tetragonal Al3Zn (1 0 3) in I4/mmm / ML-r2SCAN / electron work function 4.15 eV
cubic In2AgNa3 (3 1 1) in Fd-3m / ML-r2SCAN / surface energy σ 0.42 J/m²
triclinic Tl2SiSn2Pt3S10 in P-1 / ML-r2SCAN / clamped-ion dielectric permittivity ε(∞) 7.65
WSi2(101)–Au(111) interface / ML-r2SCAN+rVV10 (remark: this method failed a lab check) / work of separation 2.65 J/m²
largely disordered Al3Pt/a-HfO2 gate stack, with 2 O/nm² at the interface / ML-r2SCAN (remark: a learned potential made the glass) / rigid work of separation 3.00 J/m²
Pb(111) on RuO2(100) (rutile structure) / ML-r2SCAN+rVV10 (remark: this method failed a lab check) / work of separation 1.23 J/m²
tetragonal Pt3Sc6YLa (2 1 1) in P422 / ML-PBEsol / surface energy σ 1.29 J/m²
VMnO3-I (1 0 0), from the bulk band edges / ML-r2SCAN / ionisation energy 4.46 eV
Zn0.375Cd0.625S0.25Se0.75/GaSb0.9375As0.0625 heterojunction on a (001) InP substrate / ML-HSE06 + SOC (remark: this method failed a lab check) / valence-band offset (Zn0.375Cd0.625S0.25Se0.75 minus GaAs0.0625Sb0.9375) -1.72 eV
CaAu5/H-terminated diamond(111) / ML-r2SCAN / specific interface energy γ_i -0.62 J/m²
monoclinic Ti2ZrPb3O9 in Cm, Sr_Pb center, at the defect's most favorable μ limit / ML-r2SCAN with HSE06 band edges (remark: further charges may be stable) / E_form (E_F at midgap) 0.20 eV
orthorhombic CsGeRhS4 in Fmmm / ML-r2SCAN+rVV10 / compression modulus 30.1 GPa
amorphous Hf0.47Zn0.28Nb0.13Si0.12O1.78 / ML-r2SCAN with HSE06's shift (remark: a learned potential made the glass; this method failed a lab check) / predicted Tauc optical gap 4.49 eV
tetragonal TiCa2GeO6 (1 1 1) in P4/mmm, from the bulk band edges / ML-HSE06 / ionisation energy 7.05 eV
tetragonal K2BaO2 (1 0 1) in I41/amd, from the bulk band edges / ML-r2SCAN / ionisation energy 2.01 eV
tetragonal strontium magnesium tungstate (1 1 0), from the bulk band edges / ML-r2SCAN / ionisation energy 5.08 eV
crystalline Ta3NbN4 on amorphous Al2O3 / ML-r2SCAN (remark: a learned potential made the glass) / rigid work of separation 1.03 J/m²
tetragonal Al2NiIrLa in P4/nmm / ML-r2SCAN / formation energy per atom -0.78 eV/atom
Cd(0001)/ML MoSe2 junction / ML-r2SCAN+rVV10 with HSE06 band edges (remark: this method failed a lab check) / Schottky barrier height for electrons 0.38 eV
Hg0.4375Cd0.5625S0.0625Se0.9375/Cd0.625Zn0.375Te heterojunction on a (001) CdTe substrate / ML-HSE06 + SOC (remark: this method failed a lab check) / valence-band offset (Hg0.4375Cd0.5625S0.0625Se0.9375 minus Zn0.375Cd0.625Te) -0.21 eV
monoclinic SrSiSe2S3 in P21 / ML-HSE06 / predicted band gap 2.58 eV
crystalline IrGa on amorphous ZrO2 / ML-r2SCAN (remark: a learned potential made the glass; this method failed a lab check) / effective work function 4.35 eV
FrTlCuAuS2 in Pnma / ML-HSE06 / predicted band gap 2.06 eV
SrSn2O5 in Cmce, (001) surface / an ML model of the study of adsorption in HSE06+D4 (starting from r2SCAN's structures) / OH adsorption energy (HSE06+D4) 1.56 eV